Predictions of a model fitted to DFT for materials that may not exist.

- SrHf3Sc11Rh12 (space group #10): ML-r2SCAN estimated band gap E_g 0.00 eV
- Sc2MgZnTe5 (space group #36), V_Mg, in the growth that favours it most: ML-r2SCAN+rVV10 with HSE06 band edges (remark: further charges may be stable) defect formation energy with E_F halfway between the VBM and CBM 0.40 eV
- In0.5Ga0.5As/Hg0.625Cd0.375S on GaAs(001): ML-HSE06 + SOC (remark: this method failed a lab check) valence band offset of In0.5Ga0.5As with respect to Hg0.625Cd0.375S 0.84 eV
- Pnma Sb2Se3(100)/I4/mmm Sr2ZnN2(001) interface: ML-r2SCAN+rVV10 (remark: this method failed a lab check) work of interfacial separation 0.59 J/m²
- ScPdSb (space group #216), (100) face, from the bulk band edges: ML-r2SCAN ionization potential 3.73 eV
- BeAlPTe (space group #160), (11-20) face, from the bulk band edges: ML-r2SCAN ionization potential 5.44 eV
- Lu5Zn2Ga10Ge3 (space group #166): ML-r2SCAN estimated band gap E_g 0.00 eV
- CrPt3 (space group P-6m2), neutral Cr vacancy, Cr-rich: ML-r2SCAN ΔE_f 1.66 eV
- HfSiS–ML phosphorene interface: ML-r2SCAN+rVV10 with HSE06 band edges (remark: this method failed a lab check) φ_Bn 0.79 eV
- amorphous In2O3-Ga2O3-ZnO (molar ratio 31:24:45): ML-r2SCAN+rVV10 (remark: a learned potential made the glass) volumetric mass density 6.06 g cm⁻³
- film of a-Al0.5Ho0.5O0.91N0.39 on 4H-SiC: ML-r2SCAN with hybrid band edges (remark: a learned potential made the glass; this method failed a lab check; 4f levels left out) CBO (Al0.5Ho0.5O0.91N0.39 minus 4H-SiC) 0.27 eV
- Fe(110)–ML MoSi2N4 interface: ML-r2SCAN+rVV10 with HSE06 band edges (remark: this method failed a lab check) φ_Bn 0.33 eV